Output of a DFT surrogate for real and hypothetical materials (not calculations).

We ran ML-r2SCAN with HSE06 band edges on a Si atom occupying a Ga lattice site (Si_Ga) in Ga2GeSe (#122) (remark: further charges may be stable) and found that its transition level ε(+1/0) measured down from the CBM is 0.01 eV. When a Bi-on-Ge antisite (Bi_Ge) in Bi2GeSe5 (#36) is calculated with ML-HSE06 (remark: further charges may be stable), the transition level ε(+1/0) measured down from the CBM is 0.93 eV. We ran ML-r2SCAN+rVV10 with HSE06 band edges on a P atom occupying a Si lattice site (P_Si) in OS3Si2 (#8) (remark: further charges may be stable) and found that its transition level ε(+1/0) measured down from the CBM is 1.85 eV. When H at an interstitial site (H_i) in ordered Sn0.75Ge0.25O2 (#71) is calculated with ML-HSE06 (remark: further charges may be stable), the transition level ε(+1/0) measured down from the CBM is 0.00 eV. We ran ML-r2SCAN+rVV10 with HSE06 band edges on an In atom occupying a Cd lattice site (In_Cd) in ordered Mg0.25Cd0.75S (#215) (remark: further charges may be stable) and found that its transition level ε(+1/0) measured down from the CBM is 0.03 eV. We ran ML-r2SCAN with HSE06 band edges on a S atom occupying an As lattice site (S_As) in As2Ga4I2O17Sr (#9) (remark: further charges may be stable) and found that its transition level ε(+1/0) measured down from the CBM is 1.15 eV. When a F atom occupying a S lattice site (F_S) in barium zirconium trisulfide (#62) is calculated with ML-HSE06 (remark: further charges may be stable), the transition level ε(+1/0) measured down from the CBM is 0.00 eV. We ran ML-r2SCAN+rVV10 with HSE06 band edges on F on S's site in HfS3 (P21/m) (remark: further charges may be stable) and found that its transition level ε(+1/0) measured down from the CBM is 0.09 eV. When a Nb atom occupying a Zr lattice site (Nb_Zr) in tetragonal zirconium(IV) oxide is calculated with ML-HSE06 (remark: further charges may be stable), the transition level ε(+1/0) measured down from the CBM is 1.81 eV. When a Be atom occupying a B lattice site (Be_B) in BGaSb2 (#160) is calculated with ML-DD-RSH-CAM (remark: further charges may be stable), the transition level ε(+1/0) measured down from the CBM is 1.07 eV. We ran ML-DD-RSH-CAM on a F atom occupying a S lattice site (F_S) in platinum disulphide (#166) (remark: further charges may be stable) and found that its transition level ε(+1/0) measured down from the CBM is 0.95 eV. We ran ML-r2SCAN+rVV10 with HSE06 band edges on a F atom occupying a Te lattice site (F_Te) in LaSbSrTe (#160) (remark: further charges may be stable) and found that its transition level ε(+1/0) measured down from the CBM is 0.00 eV.